# ML estimates for real and hypothetical materials (not simulated directly)

crystal & functional & Schottky barrier height for electrons [eV] \\
\hline
CuAu(101) on lanthanum oxide (0001) & ML-r²SCAN+rVV10 with HSE06 band edges & 2.65 \\
rhodium(111) on sodium tantalate (120) & ML-r²SCAN+rVV10 with HSE06 band edges & 0.72 \\
Fe(110) on SnO2(110) (rutile structure) & ML-r²SCAN+rVV10 with HSE06 band edges & -0.28 \\
titanium aluminide (101) on disilicon dinitride oxide (110) & ML-r²SCAN+rVV10 with HSE06 band edges & 3.68 \\
gold(001) on aluminum fluoride (11−20) & ML-r²SCAN+rVV10 with HSE06 band edges & 1.99 \\
bismuth(0001) on strontium orthotitanate (001) & ML-r²SCAN+rVV10 with HSE06 band edges & 2.09 \\
silver(001) on Sn-terminated strontium stannate (010) & ML-r²SCAN+rVV10 with HSE06 band edges & 0.96 \\
antimony(0001) on lanthanum aluminate (10−14) & ML-r²SCAN+rVV10 with HSE06 band edges & 2.03 \\